Rough figures, taken from calculations and perturbed at random

wurtzite AlN (space group P63mc), C on N's site next to Zn on Al's site by approximate HSE06 -> binding energy (positive if they attract) (between neutral defects) 1.77 eV
theta-aluminum(III) oxide, V<sub>O</sub>-V<sub>Al</sub> by approximate HSE06 (remark: v_Al(-3) may not be converged) -> binding energy (positive if they attract) (v_Al(-3) + v_O(+2) → v_Al–v_O(-1)) 4.73 eV
HfZrO<sub>4</sub> (hafnium zirconate) (space group Pc), Ta<sub>Hf</sub>-F<sub>O</sub>, an ordered alloy by approximate HSE06 (remark: F_O–Ta_Hf(-6) may not be converged; some electrons of F_O–Ta_Hf(-6) may be the host's own; some electrons of Ta_Hf(-4) may be the host's own) -> binding energy (positive if they attract) (Fermi level at the conduction band's bottom) 0.61 eV
β-trisilicon tetranitride (space group P6<sub>3</sub>/m), O<sub>N</sub>-Mg<sub>Si</sub> by approximate HSE06 (remark: the host may rearrange around O_N(0)) -> binding energy (positive if they attract) (between neutral defects) 5.22 eV
diamond cubic elemental silicon (space group Fd-3m), Fe<sub>i</sub>-In<sub>Si</sub> by approximate HSE06 -> binding energy (positive if they attract) (In_Si(-1) + Fe_i(+1) → In_Si–Fe_i(0)) 0.92 eV
hexagonal lanthanum sesquioxide, H<sub>i</sub>-V<sub>La</sub> by approximate HSE06 -> binding energy (positive if they attract) (Fermi level at mid-gap) 1.28 eV
hexagonal gallium mononitride, V<sub>N</sub>-B<sub>Ga</sub> by approximate HSE06 -> binding energy (positive if they attract) (between neutral defects) 0.52 eV
InGaZnO4 (space group P2/m), W on In's site next to a vacancy of In, an ordered alloy by approximate HSE06 -> binding energy (positive if they attract) (Fermi level at the conduction band's bottom) 2.51 eV
ferroelectric orthorhombic hafnium(IV) oxide, Sc<sub>Hf</sub>-Mg<sub>Hf</sub> by approximate HSE06 (remark: the host may rearrange around Mg_Hf(+1)) -> binding energy (positive if they attract) (Mg_Hf(+1) + Sc_Hf(-1) → Mg_Hf–Sc_Hf(0)) 1.23 eV
low quartz (silicon(IV) oxide), Mg<sub>Si</sub>-C<sub>O</sub> by approximate HSE06 (remark: the host may rearrange around Mg_Si(0)) -> binding energy (positive if they attract) (between neutral defects) 4.85 eV
bixbyite In2O3 (space group Ia-3), F on O's site next to Ge on In's site by approximate HSE06 -> binding energy (positive if they attract) (between neutral defects) -0.13 eV
beta-Ga2O3 (space group C2/m), Al on Ga's site next to interstitial O by approximate HSE06 -> binding energy (positive if they attract) (between neutral defects) -0.02 eV
monoclinic ZrO2 (space group P21/c), Sr on Zr's site next to interstitial H by approximate HSE06 -> binding energy (positive if they attract) (Sr_Zr(-2) + H_i(+1) → Sr_Zr–H_i(-1)) 0.58 eV
diamond-cubic Ge (space group Fd-3m), In on Ge's site next to a vacancy of Ge by approximate HSE06 -> binding energy (positive if they attract) (In_Ge(-1) + v_Ge(-2) → In_Ge–v_Ge(-3)) 1.24 eV
2H-MoS2 (space group P63/mmc), O on S's site next to a vacancy of Mo by approximate HSE06 -> binding energy (positive if they attract) (O_S(0) + v_Mo(-1) → O_S–v_Mo(-1)) 0.79 eV
4H-carborundum, V<sub>Si</sub>-N<sub>C</sub> by approximate HSE06 (remark: N_C–v_Si can rearrange into a lower defect; v_Si can rearrange into a lower defect) -> binding energy (positive if they attract) (N_C(+1) + v_Si(-1) → N_C–v_Si(0)) 2.22 eV
rocksalt magnesium monoxide, V<sub>O</sub>-Ti<sub>Mg</sub> by approximate HSE06 (remark: Ti_Mg–v_O(+4) may not be converged) -> binding energy (positive if they attract) (Fermi level at the valence band's top) -1.92 eV
zinc-blende GaAs (space group F-43m), Si on As's site next to Zn on Ga's site by approximate HSE06 -> binding energy (positive if they attract) (between neutral defects) 0.22 eV
diamond (carbon), Si<sub>C</sub>-Mg<sub>C</sub> by approximate HSE06 -> binding energy (positive if they attract) (Mg_C(0) + Si_C(0) → Mg_C–Si_C(0)) 2.29 eV
wurtzite ZnO (space group P63mc), F on O's site next to a vacancy of O by approximate HSE06 -> binding energy (positive if they attract) (between neutral defects) 0.53 eV
bixbyite yttrium sesquioxide, Ca<sub>Y</sub>-Al<sub>Y</sub> by approximate HSE06 -> binding energy (positive if they attract) (Al_Y(+1) + Ca_Y(-1) → Al_Y–Ca_Y(0)) 0.23 eV
2H-tungsten(IV) selenide (space group P6<sub>3</sub>/mmc), V<sub>Se</sub>-N<sub>Se</sub> by approximate HSE06 -> binding energy (positive if they attract) (N_Se(0) + v_Se(0) → N_Se–v_Se(0)) 1 eV
hafnon (hafnium(IV) silicate), V<sub>O</sub>-P<sub>Si</sub> by approximate HSE06 -> binding energy (positive if they attract) (P_Si(-1) + v_O(-2) → P_Si–v_O(-3)) 1.97 eV
zinc-blende InP (space group F-43m), N on P's site next to N on P's site by approximate HSE06 -> binding energy (positive if they attract) (N_P(0) + N_P(0) → N_P–N_P(0)) -0.11 eV